# ML estimates

ML-HSE06+SOC run on AlAs₁₋ₓPₓ (x = 0.375)/Si₁₋ₓGeₓ (x = 0.21875) heterojunction, coherently strained to (001)-oriented Si (remark: this method failed a lab check) finished: band offset CBM(Si₀.₇₈₁₂₅Ge₀.₂₁₈₇₅) − CBM(AlAs₀.₆₂₅P₀.₃₇₅) = 0.02 eV
ML-HSE06+SOC run on InAs/In₀.₃₁₂₅Al₀.₆₈₇₅As₀.₅₆₂₅Sb₀.₄₃₇₅ heterojunction, coherently strained to (110)-oriented GaSb (remark: this method failed a lab check) finished: band offset CBM(In₀.₃₁₂₅Al₀.₆₈₇₅As₀.₅₆₂₅Sb₀.₄₃₇₅) − CBM(InAs) = 0.98 eV
ML-HSE06+SOC run on ZnS/Al0.5Ga0.5As on InP(001) (remark: this method failed a lab check) finished: band offset CBM(Al₀.₅Ga₀.₅As) − CBM(ZnS) = 0.23 eV
ML-HSE06+SOC run on AlAs₁₋ₓSbₓ (x = 0.5625)/Al₀.₆₈₇₅Ga₀.₃₁₂₅As₀.₅Sb₀.₅ heterojunction, coherently strained to (110)-oriented GaSb (remark: this method failed a lab check) finished: band offset CBM(Al₀.₆₈₇₅Ga₀.₃₁₂₅As₀.₅Sb₀.₅) − CBM(AlAs₀.₄₃₇₅Sb₀.₅₆₂₅) = -0.17 eV
ML-HSE06+SOC run on Al₀.₅₆₂₅Ga₀.₄₃₇₅As₀.₉₃₇₅P₀.₀₆₂₅/In₀.₂₅Al₀.₇₅As₀.₈₁₂₅P₀.₁₈₇₅ heterojunction, coherently strained to (110)-oriented AlAs₀.₁₂₅P₀.₈₇₅ (remark: this method failed a lab check) finished: band offset CBM(In₀.₂₅Al₀.₇₅As₀.₈₁₂₅P₀.₁₈₇₅) − CBM(Al₀.₅₆₂₅Ga₀.₄₃₇₅As₀.₉₃₇₅P₀.₀₆₂₅) = -0.26 eV
ML-HSE06+SOC run on In₀.₄₃₇₅Ga₀.₅₆₂₅As₀.₅₆₂₅P₀.₄₃₇₅/InₓAl₁₋ₓP (x = 0.125) heterojunction, coherently strained to (110)-oriented GaAs (remark: this method failed a lab check) finished: band offset CBM(In₀.₁₂₅Al₀.₈₇₅P) − CBM(In₀.₄₃₇₅Ga₀.₅₆₂₅As₀.₅₆₂₅P₀.₄₃₇₅) = 0.00 eV
ML-HSE06+SOC run on In₀.₃₇₅Ga₀.₆₂₅As₀.₆₈₇₅Sb₀.₃₁₂₅/MgS₁₋ₓTeₓ (x = 0.4375) heterojunction, coherently strained to (001)-oriented InAs (remark: this method failed a lab check) finished: band offset CBM(MgS₀.₅₆₂₅Te₀.₄₃₇₅) − CBM(In₀.₃₇₅Ga₀.₆₂₅As₀.₆₈₇₅Sb₀.₃₁₂₅) = 1.31 eV
ML-HSE06+SOC run on GaAs0.625Sb0.375/In0.125Ga0.875As on InP(001) (remark: this method failed a lab check) finished: band offset CBM(In₀.₁₂₅Ga₀.₈₇₅As) − CBM(GaAs₀.₆₂₅Sb₀.₃₇₅) = -0.23 eV
ML-HSE06+SOC run on InₓGa₁₋ₓAs (x = 0.9375)/HgₓMg₁₋ₓS (x = 0.125) heterojunction, coherently strained to (001)-oriented ZnSe (remark: this method failed a lab check) finished: band offset CBM(Hg₀.₁₂₅Mg₀.₈₇₅S) − CBM(In₀.₉₃₇₅Ga₀.₀₆₂₅As) = 0.77 eV
ML-HSE06+SOC run on AlₓGa₁₋ₓP (x = 0.0625)/ZnₓCd₁₋ₓS (x = 0.5) heterojunction, coherently strained to (001)-oriented In₀.₃₇₅Al₀.₆₂₅As (remark: this method failed a lab check) finished: band offset CBM(Zn₀.₅Cd₀.₅S) − CBM(Al₀.₀₆₂₅Ga₀.₉₃₇₅P) = -0.11 eV
ML-HSE06+SOC run on GaAs0.375P0.625/Al0.25Ga0.75As0.1875P0.8125 on GaAs0.1875P0.8125(001) (remark: this method failed a lab check) finished: band offset CBM(Al₀.₂₅Ga₀.₇₅As₀.₁₈₇₅P₀.₈₁₂₅) − CBM(GaAs₀.₃₇₅P₀.₆₂₅) = -0.16 eV
ML-HSE06+SOC run on In₀.₅Al₀.₅As₀.₈₁₂₅Sb₀.₁₈₇₅/InAs heterojunction, coherently strained to (001)-oriented InAs₀.₉₃₇₅Sb₀.₀₆₂₅ (remark: this method failed a lab check) finished: band offset CBM(InAs) − CBM(In₀.₅Al₀.₅As₀.₈₁₂₅Sb₀.₁₈₇₅) = -0.64 eV
ML-HSE06+SOC run on In0.5Ga0.5As/In0.25Al0.75As0.625Sb0.375 on InP(110) (remark: this method failed a lab check) finished: band offset CBM(In₀.₂₅Al₀.₇₅As₀.₆₂₅Sb₀.₃₇₅) − CBM(In₀.₅Ga₀.₅As) = 0.92 eV
ML-HSE06+SOC run on Si₁₋ₓGeₓ (x = 0.125)/Si₁₋ₓGeₓ (x = 0.21875) heterojunction, coherently strained to (001)-oriented Si₀.₂₅Ge₀.₇₅ (remark: this method failed a lab check) finished: band offset CBM(Si₀.₇₈₁₂₅Ge₀.₂₁₈₇₅) − CBM(Si₀.₈₇₅Ge₀.₁₂₅) = 0.08 eV
ML-HSE06+SOC run on InₓAl₁₋ₓP (x = 0.6875)/AlAs heterojunction, coherently strained to (001)-oriented InP (remark: this method failed a lab check) finished: band offset CBM(AlAs) − CBM(In₀.₆₈₇₅Al₀.₃₁₂₅P) = -0.09 eV
ML-HSE06+SOC run on In0.3125Ga0.6875As0.125Sb0.875/InAs on In0.475Al0.525As(110) (remark: this method failed a lab check) finished: band offset CBM(InAs) − CBM(In₀.₃₁₂₅Ga₀.₆₈₇₅As₀.₁₂₅Sb₀.₈₇₅) = -0.54 eV
ML-HSE06+SOC run on InAs₁₋ₓSbₓ (x = 0.125)/HgₓZn₁₋ₓSe (x = 0.0625) heterojunction, coherently strained to (001)-oriented GaAs (remark: this method failed a lab check) finished: band offset CBM(Hg₀.₀₆₂₅Zn₀.₉₃₇₅Se) − CBM(InAs₀.₈₇₅Sb₀.₁₂₅) = 0.65 eV
ML-HSE06+SOC run on CdTe/MgSe₁₋ₓTeₓ (x = 0.5625) heterojunction, coherently strained to (001)-oriented CdSe₀.₃₁₂₅Te₀.₆₈₇₅ (remark: this method failed a lab check) finished: band offset CBM(MgSe₀.₄₃₇₅Te₀.₅₆₂₅) − CBM(CdTe) = 0.69 eV
ML-HSE06+SOC run on InₓGa₁₋ₓAs (x = 0.6875)/InₓGa₁₋ₓP (x = 0.8125) heterojunction, coherently strained to (001)-oriented Al₀.₅Ga₀.₅P (remark: this method failed a lab check) finished: band offset CBM(In₀.₈₁₂₅Ga₀.₁₈₇₅P) − CBM(In₀.₆₈₇₅Ga₀.₃₁₂₅As) = 0.37 eV
ML-HSE06+SOC run on Cd0.1875Mg0.8125Te/Cd0.3125Mg0.6875S0.1875Te0.8125 on InP(001) (remark: this method failed a lab check) finished: band offset CBM(Cd₀.₃₁₂₅Mg₀.₆₈₇₅S₀.₁₈₇₅Te₀.₈₁₂₅) − CBM(Cd₀.₁₈₇₅Mg₀.₈₁₂₅Te) = -0.21 eV
ML-HSE06+SOC run on CdTe/Hg0.5Mg0.5S0.25Te0.75 on MgTe(110) (remark: this method failed a lab check) finished: band offset CBM(Hg₀.₅Mg₀.₅S₀.₂₅Te₀.₇₅) − CBM(CdTe) = -0.51 eV
ML-HSE06+SOC run on Hg0.5Cd0.5S/AlP0.4375Sb0.5625 on In0.375Al0.625As(001) (remark: this method failed a lab check) finished: band offset CBM(AlP₀.₄₃₇₅Sb₀.₅₆₂₅) − CBM(Hg₀.₅Cd₀.₅S) = 1.21 eV
ML-HSE06+SOC run on Si₁₋ₓGeₓ (x = 0.4375)/Si₁₋ₓSnₓ (x = 0.09375) heterojunction, coherently strained to (001)-oriented Si₀.₅₆₂₅Ge₀.₄₃₇₅ (remark: this method failed a lab check) finished: band offset CBM(Si₀.₉₀₆₂₅Sn₀.₀₉₃₇₅) − CBM(Si₀.₅₆₂₅Ge₀.₄₃₇₅) = -0.17 eV
ML-HSE06+SOC run on In0.0625Al0.0625Ga0.875P/In0.1875Al0.8125P on GaAs(001) (remark: this method failed a lab check) finished: band offset CBM(In₀.₁₈₇₅Al₀.₈₁₂₅P) − CBM(In₀.₀₆₂₅Al₀.₀₆₂₅Ga₀.₈₇₅P) = -0.20 eV